Output of a DFT surrogate for materials that may not exist (not calculations):

When AlWZn4Ga2 (P4/mmm) is calculated with ML-r²SCAN, the G is 62 GPa.

When MgGa₂N₂ (R3̄m) is calculated with ML-HSE, the estimated band-gap energy is 2.32 eV.

We ran ML-r2SCAN+rVV10 on a-Si–As–Te–S (16 at.% Si, 13 at.% As, 47 at.% Te and 24 at.% S) (remark: a learned potential made the glass) and found that its material density is 4.19 g/cc.

We ran ML-r2SCAN+rVV10 with HSE06 band edges on the fluorite-structured BaF₂ (111)/Pb (111) interface and found that its n-SBH is 3.37 eV.

We ran ML-r2SCAN with HSE06 band edges on Cl substituting for O in Ruddlesden–Popper Ba₃Zr₂O₇ (remark: further charges may be stable) and found that its (+1/0) donor level above the valence band is 4.70 eV.

We ran ML-HSE on Ni5P4N2O20 (C2/m) and found that its estimated band-gap energy is 3.39 eV.

We ran ML-r²SCAN on CaBCN₃ (P6₃/m) and found that its electron effective mass is 0.98 m_0.

We ran ML-r²SCAN on Ta36In7Ga2Pt28 (P4/mmm) and found that its formation energy is -0.57 eV per atom.

When the (001) surface of TiAl₃ (titanium trialuminide) (C2) is calculated with ML-r²SCAN, the work function Φ is 4.19 eV.

When RbNi₂AtO₆ (R3̄) is calculated with ML-r²SCAN, the effective mass of holes is 9.9 m_0.

When the (112) surface of Mg₁₀Fe₄Ni₆Sn₅Ge₅ (I4mm) is calculated with ML-r2SCAN+rVV10, the work function Φ is 3.99 eV.

We ran ML-r2SCAN+U on the (210) surface of Ba₃Zn₂O₅ (P1̄) and found that its surface energy per unit area is 0.66 J/m2.

When Ba(CH₃)₂(BH₄)₂ (Pnc2) is calculated with ML-HSE, the electronic contribution to the dielectric constant is 2.46.

When the (112̄0) surface of CaMg₂Be₆Al₃N₉ (P6₃) (from the bulk band edges) is calculated with ML-r²SCAN, the ionization energy is 4.93 eV.

When the interface of β-Al₀.₅Ga₁.₅O₃ with β-Al₁.₂₅In₀.₅Ga₀.₂₅O₃, pseudomorphic on β-Al₀.₇₅In₀.₂₅GaO₃(2̄01) is calculated with an ML model of a dielectric-dependent hybrid + SOC (remark: this method failed a lab check), the ΔEv (β-Al₀.₅Ga₁.₅O₃ relative to β-Al₁.₂₅In₀.₅Ga₀.₂₅O₃) is -0.12 eV.

We ran ML-r²SCAN on K₂CdCu₄S₄ (Cm) (300 K) and found that its lattice contribution to thermal conductivity in the isotopically pure limit is 0.75 W/m-K.